Estimated by a model fitted to DFT

The Te-Cu pair (Te(O)–Cu(i)) in α-alumina was studied in surrogate hybrid DFT (HSE06) (remark: shallow levels aren't counted), where its E(+1/-1) - E_VBM equals 7.04 eV.
The Al-La pair (Al(Si)–La(Si)) in diamond cubic silicon was studied in estimated hybrid DFT (HSE06) (remark: shallow levels aren't counted), where its E(+1/0) - E_VBM equals 0.31 eV.
The P-N pair (P(Ga)–N(i)) in wurtzite gallium nitride was studied in ML-hybrid DFT (HSE06) (remark: shallow levels aren't counted), where its E(+3/+2) - E_VBM equals 0.28 eV.
The N-Sc pair (N(O)–Sc(In)) in IGZO [P2/m] (long-range-ordered alloy) was studied in estimated hybrid DFT (HSE06) (remark: shallow levels aren't counted), where its E(+4/0) - E_VBM equals 1.07 eV.
Within ML-predicted hybrid DFT (HSE06), a complex of As-site Br and interstitial Na in GaAs (remark: shallow levels aren't counted) is found to have an E(+1/-1) - E_VBM of 1.33 eV.
The La-Li pair (La(Ga)–Li(i)) in monoclinic gallium oxide was studied in estimated hybrid DFT (HSE06) (remark: shallow levels aren't counted), where its E(+2/+1) - E_VBM equals 0.34 eV.
Sr on Al's site next to interstitial H in zinc-blende AlAs [F-43m] was studied in surrogate hybrid DFT (HSE06) (remark: shallow levels aren't counted), where its E(+1/0) - E_VBM equals 0.16 eV.
The Ge-S pair (Ge(In)–S(O)) in cubic indium oxide was studied in ML-hybrid DFT (HSE06) (remark: shallow levels aren't counted), where its E(+5/+3) - E_VBM equals 0.57 eV.
The P-Ni pair (P(S)–Ni(i)) in zinc-blende ZnS was studied in ML-hybrid DFT (HSE06) (remark: shallow levels aren't counted), where its E(+2/+1) - E_VBM equals 0.02 eV.
Within ML-hybrid DFT (HSE06), the Mo-Re pair (Mo(Zr)–Re(Si)) in zircon-type ZrSiO4 (remark: shallow levels aren't counted) is found to have an E(-1/-2) - E_VBM of 5.65 eV.
Within surrogate hybrid DFT (HSE06), F on O's site next to interstitial Na in HfSiO4 [I41/amd] (remark: shallow levels aren't counted) is found to have an E(0/-2) - E_VBM of 6.53 eV.
Within ML-estimated hybrid DFT (HSE06), Be on Si's site next to F on O's site in Si2N2O [Cmc21] (remark: shallow levels aren't counted) is found to have an E(+1/0) - E_VBM of 0.21 eV.
Within ML-predicted hybrid DFT (HSE06), the Ag-Sb pair (Ag(C)–Sb(Si)) in zinc-blende silicon carbide (remark: shallow levels aren't counted) is found to have an E(+1/0) - E_VBM of 0.77 eV.
Within estimated hybrid DFT (HSE06), the Cu-Te pair (Cu(Hf)–Te(O)) in monoclinic hafnium oxide [P21/c] (remark: shallow levels aren't counted) is found to have an E(+5/+3) - E_VBM of 1.02 eV.
The Mn-Sc pair (Mn(Ge)–Sc(Ge)) in alpha-quartz germanium dioxide was studied in estimated hybrid DFT (HSE06) (remark: shallow levels aren't counted), where its E(0/-1) - E_VBM equals 3.12 eV.
Within ML-hybrid DFT (HSE06), the Sc-W pair (Sc(Ti)–W(Ti)) in antiferrodistortive strontium titanate (remark: shallow levels aren't counted) is found to have an E(0/-1) - E_VBM of 3.34 eV.
The C-Zr pair (C(N)–Zr(Si)) in beta-silicon nitride was studied in ML-hybrid DFT (HSE06) (remark: shallow levels aren't counted), where its E(+1/0) - E_VBM equals 1.27 eV.
Within estimated hybrid DFT (HSE06), Ga on Be's site next to Zn on Be's site in wurtzite BeO [P63mc] (remark: shallow levels aren't counted) is found to have an E(+2/+1) - E_VBM of 0.63 eV.
The N-Sc pair (N(C)–Sc(C)) in cubic diamond (carbon) was studied in estimated hybrid DFT (HSE06) (remark: shallow levels aren't counted), where its E(-1/-2) - E_VBM equals 5.15 eV.
The Ag-Y pair (Ag(B)–Y(B)) in hexagonal boron nitride was studied in estimated hybrid DFT (HSE06) (remark: shallow levels aren't counted), where its E(+2/+1) - E_VBM equals 0.04 eV.
The N-Zn pair (N(S)–Zn(Mo)) in 2H-molybdenum disulfide was studied in ML-estimated hybrid DFT (HSE06) (remark: shallow levels aren't counted), where its E(-1/-2) - E_VBM equals 0.81 eV.
Within ML-hybrid DFT (HSE06), the Te-Na pair (Te(O)–Na(i)) in monoclinic zirconia (remark: shallow levels aren't counted) is found to have an E(+7/+5) - E_VBM of 0.51 eV.
Within ML-hybrid DFT (HSE06), C on O's site next to a vacancy of O in MgO [Fm-3m] (remark: shallow levels aren't counted) is found to have an E(+1/0) - E_VBM of 3.15 eV.
Within estimated hybrid DFT (HSE06), S on N's site next to interstitial Co in wurtzite AlN [P63mc] (remark: shallow levels aren't counted) is found to have an E(+1/0) - E_VBM of 4.39 eV.
A vacancy of B next to interstitial Fe in cubic BAs [F-43m] was studied in ML-predicted hybrid DFT (HSE06) (remark: shallow levels aren't counted), where its E(-1/-2) - E_VBM equals 1.49 eV.
Within surrogate hybrid DFT (HSE06), the C-Sn pair (C(Cd)–Sn(Cd)) in zinc-blende cadmium telluride [F-43m] (remark: shallow levels aren't counted) is found to have an E(+2/0) - E_VBM of 0.92 eV.
The Mg-Li pair (Mg(W)–Li(i)) in 2H-tungsten disulfide was studied in surrogate hybrid DFT (HSE06) (remark: shallow levels aren't counted), where its E(-1/-2) - E_VBM equals 0.62 eV.
Within ML-hybrid DFT (HSE06), the complex formed by Sn replacing Si and vanadium replacing Si in zinc-blende SiGe (long-range-ordered alloy) (remark: shallow levels aren't counted) is found to have an E(0/-1) - E_VBM of 0.66 eV.
Within estimated hybrid DFT (HSE06), the Be-N pair (Be(La)–N(O)) in hexagonal lanthanum oxide [P-3m1] (remark: shallow levels aren't counted) is found to have an E(-3/-4) - E_VBM of 5.27 eV.
Within ML-predicted hybrid DFT (HSE06), N on O's site next to interstitial O in α-quartz SiO2 [P3221] (remark: shallow levels aren't counted) is found to have an E(0/-1) - E_VBM of 3.78 eV.
The N-Te pair (N(O)–Te(O)) in zincite (zinc oxide) was studied in ML-hybrid DFT (HSE06) (remark: shallow levels aren't counted), where its E(+2/+1) - E_VBM equals 0.48 eV.
The Ca-Sc pair (Ca(Ce)–Sc(Ce)) in ceria (CeO2) [Fm-3m] was studied in ML-estimated hybrid DFT (HSE06) (remark: shallow levels aren't counted), where its E(0/-1) - E_VBM equals 0.99 eV.